Predictions of a model fitted to DFT for materials that may not exist (not simulated directly)

monolayer WSSe (S side down) on Ag(111) was studied in ML-r2SCAN+rVV10 with HSE06 band edges (remark: this method failed a lab check), where its electron barrier equals 0.33 eV.
Within ML-r2SCAN+rVV10 with HSE06 band edges, ML ZrSe<sub>2</sub> in contact with PdBi<sub>2</sub> (remark: this method failed a lab check) is found to have an electron barrier of 0.22 eV.
Within ML-r2SCAN+rVV10 with HSE06 band edges, monolayer h-BN on TiS2 (remark: this method failed a lab check) is found to have an electron barrier of 3.99 eV.
ML antimonene in contact with Cu<sub>3</sub>Au(111) was studied in ML-r2SCAN+rVV10 with HSE06 band edges (remark: this method failed a lab check), where its electron barrier equals 0.71 eV.